Surrogate-model predictions

According to surrogate r²SCAN+rVV10, a PdCoO2(0001)/Hf3AlN(001) stack has a separation work of 5.35 J/m^2.

At the surrogate r²SCAN+rVV10 level, a TmMg(110)/RuO2(110) stack shows a separation work of 5.74 J/m^2.

According to surrogate r²SCAN+rVV10, a NdPt2(110)/CuAlSe2(110) stack (remark: this method failed a lab check: work of separation) has a separation work of 1.69 J/m^2.

According to surrogate r²SCAN+rVV10, a PtSe2(0001)/TmIn3(100) stack has a separation work of 1.29 J/m^2.

According to surrogate r²SCAN+rVV10, a NbB(010)/monoclinic Al2O3(100) stack (remark: this method failed a lab check: work of separation) has a separation work of 1.09 J/m^2.

According to surrogate r²SCAN+rVV10, P63/mmc CuS(0001) on P4/nmm BiOCl(001) (remark: this method failed a lab check: work of separation) has a separation work of 0.41 J/m^2.

According to surrogate r²SCAN+rVV10, a hexagonal GaN(10-10)/B6As(01-12) stack has a separation work of 3.02 J/m^2.

At the surrogate r²SCAN+rVV10 level, P4/mbm YB4(100) on P2/c GdTaO4(010) (remark: this method failed a lab check: work of separation) shows a separation work of 1.35 J/m^2.

At the surrogate r²SCAN+rVV10 level, a NiAs(10-10)/Ru7B3(0001) stack shows a separation work of 3.3 J/m^2.

According to surrogate r²SCAN+rVV10, a HfTe3(001)/BaZnO2(10-12) stack (remark: this method failed a lab check: work of separation) has a separation work of 0.41 J/m^2.

At the surrogate r²SCAN+rVV10 level, a TbMg(110)/Rh(111) stack shows a separation work of 4.27 J/m^2.

According to surrogate r²SCAN+rVV10, Fd-3m LiZn(111) on Fm-3m SrCl2(111) (remark: this method failed a lab check: work of separation) has a separation work of 0.3 J/m^2.

At the surrogate r²SCAN+rVV10 level, a Th(110)/Fe3Al(111) stack shows a separation work of 3.29 J/m^2.

At the surrogate r²SCAN+rVV10 level, tetragonal zirconia-type HfO2(001) with a CuPd(110) overlayer (remark: this method failed a lab check: a work of adhesion's change between two substrates) shows an ideal work of separation (W_sep) of 1.21 J/m^2.

According to surrogate r²SCAN+rVV10, a BaO2H2(001)/RbLaO2(0001) stack has a separation work of 0.5 J/m^2.

At the surrogate r²SCAN+rVV10 level, Pm-3m NbRh3(110) on Fd-3m CoAl2O4(110) (remark: this method failed a lab check: work of separation) shows a separation work of 2.42 J/m^2.

According to surrogate r²SCAN+rVV10, a Na(110)/TlF(100) stack (remark: this method failed a lab check: work of separation) has a separation work of 0.28 J/m^2.

According to surrogate r²SCAN+rVV10, a Zr2InN(0001)/Pt(100) stack has a separation work of 6.62 J/m^2.

At the surrogate r²SCAN+rVV10 level, Li3PO4(110) with a Cu3Au(111) overlayer (remark: this method failed a lab check: a work of adhesion's change between two substrates) shows an ideal work of separation (W_sep) of 0.57 J/m^2.

According to surrogate r²SCAN+rVV10, a NiMnSb(110)/Bi4Si3O12(110) stack (remark: this method failed a lab check: work of separation) has a separation work of 1.09 J/m^2.

According to surrogate r²SCAN+rVV10, a Ti4O5(101)/MgBr2(0001) stack (remark: this method failed a lab check: work of separation) has a separation work of 0.47 J/m^2.

According to surrogate r²SCAN+rVV10, P213 PdGa(100) on I-42m Ag2BaGeS4(001) (remark: this method failed a lab check: work of separation) has a separation work of 0.99 J/m^2.

At the surrogate r²SCAN+rVV10 level, a HfSiS(001)/TmIn3(100) stack shows a separation work of 1 J/m^2.

According to surrogate r²SCAN+rVV10, a PtSe2(0001)/Sm(0001) stack has a separation work of 2.45 J/m^2.

At the surrogate r²SCAN+rVV10 level, an IrO2(100)/PtIn2(111) stack shows a separation work of 1.69 J/m^2.

According to surrogate r²SCAN+rVV10, a La2Sn2O7(100)/CaWO4(001) stack has a separation work of 1.22 J/m^2.

According to surrogate r²SCAN+rVV10, Fm-3m Au(111) on Fm-3m Rb2TeCl6(111) (remark: this method failed a lab check: work of separation) has a separation work of 0.36 J/m^2.

At the surrogate r²SCAN+rVV10 level, a Ca2Si(100)/HgCdTe2(001) [zincblende (100)] stack shows a separation work of 1.34 J/m^2.

At the surrogate r²SCAN+rVV10 level, Al-terminated Nb2AlC(0001) with a La(111) overlayer (remark: this method has passed no lab check, and failed one on pairs that react) shows an ideal work of separation (W_sep) of 2.47 J/m^2.

At the surrogate r²SCAN+rVV10 level, a Hf3Ge2(110)/4H SiC(11-20) stack (remark: this method failed a lab check: work of separation) shows a separation work of 3.35 J/m^2.

At the surrogate r²SCAN+rVV10 level, Y(0001) on GaN(11−20) (wurtzite structure) (remark: this method failed its lab check) shows an ideal work of separation (W_sep) of 2.86 J/m^2.

At the surrogate r²SCAN+rVV10 level, a NiSi2(111)/CuInSe2(101) stack (remark: this method failed a lab check: work of separation) shows a separation work of 1.06 J/m^2.